Learned estimates of DFT results for materials that may not exist

Compound	Space group	Functional	Remark	Result
amorphous Hf37Si27Y24Sc12 oxide	-	ML-r2SCAN+rVV10	a learned potential made the glass	density 5.96 g/cm³
Ti11Ni3As2Ru	#12	ML-DFT-r2SCAN	-	plasma frequency 1.87 eV
glassy Si0.71Ti0.2Ta0.09O2.04	-	ML-DFT-r2SCAN	a learned potential made the glass	formation energy -2.94 eV/atom
amorphous Mg61Sn39 oxynitride with 8% N	-	ML-DFT-r2SCAN	a learned potential made the glass	formation energy -2.25 eV/atom